Estimates for ideal, clean interfaces

formula; functional; remark; result
I-42d CuPN2(101) on P21/m PbTi3O7(001); ML-r²SCAN+rVV10; -; work of interfacial separation 1.03 J m-2
Li(100) (Im-3m)/OsSb2(101) (Pnnm) junction; ML-r²SCAN+rVV10; this method failed a lab check: work of separation; work of interfacial separation 2.08 J m-2
Pnma SrSnO3(001) on Amm2 BaTiO3(010); ML-r²SCAN+rVV10; -; work of interfacial separation 2.89 J m-2
Pd4Se(100) (P-421c)/CsAgO(110) (I4/m) junction; ML-r²SCAN+rVV10; this method failed a lab check: work of separation; work of interfacial separation 1.12 J m-2
LuS(100) (Fm-3m)/Cu2SnTe3(101) (Imm2) junction; ML-r²SCAN+rVV10; -; work of interfacial separation 0.93 J m-2
Nb(100) (Im-3m)/SrNb4O6(001) (P4/mmm) junction; ML-r²SCAN+rVV10; -; work of interfacial separation 2.26 J m-2
Pb(001)/Zr-terminated SrZrO3(101) interface; ML-r²SCAN+rVV10; this method failed a lab check: a work of adhesion's change between two substrates; work of separation (WoS) 0.6 J m-2
HfSiS(001) (P4/nmm)/Zr5Te4(110) (I4/m) junction; ML-r²SCAN+rVV10; -; work of interfacial separation 0.62 J m-2